Estimated by a model fitted to DFT

ML-HSE06 gives a complex of Fe at an interstitial site and substitutional Te on the O site at nearest-neighbour separation in sapphire (Al2O3) (remark: shallow levels aren't counted) a E(+5/+4) − E_VBM of 0.82 eV.

ML-estimated HSE06 gives P on Si's site next to a vacancy of Si in 4H-SiC (remark: shallow levels aren't counted) an energy of the -2/-3 transition above the valence band top of 2.79 eV.